- V4HfSc3N8 in Cmc2_1: ML-r2SCAN plasma frequency 1.41 eV
- Ti16CuS32 in R3m: ML-r2SCAN plasma frequency 1.24 eV
- AlZn3Ir4La2 in P-4m2: ML-r2SCAN plasma frequency 3.43 eV
- Rh2CoW in I4/mmm: ML-r2SCAN plasma frequency 4.42 eV
- Li3O2Ge2 in C2/m: ML-r2SCAN plasma frequency 3.85 eV
- Al2ZnAuCa in I4mm: ML-r2SCAN plasma frequency 6.23 eV
- InAgLa3 in Cmcm: ML-r2SCAN plasma frequency 2.57 eV
- CuNb2Sb3 in P-4m2: ML-r2SCAN plasma frequency 2.68 eV
- LaAl3N3F in P4/mmm: ML-r2SCAN plasma frequency 3.97 eV
- Zr3Mo7 in C2/m: ML-r2SCAN plasma frequency 5.15 eV
- Sn2Co3La in P6/mmm: ML-r2SCAN plasma frequency 2.33 eV
- PdPt2 in Pnma: ML-r2SCAN plasma frequency 5.60 eV
- Sc4AgAl3 in C2/c: ML-r2SCAN plasma frequency 2.53 eV
- InAu2Ir4 in P1: ML-r2SCAN plasma frequency 2.85 eV
- Hf3MnRh2 in P4/mmm: ML-r2SCAN plasma frequency 4.36 eV
- Pd15In2Zn6Al in R3: ML-r2SCAN plasma frequency 4.35 eV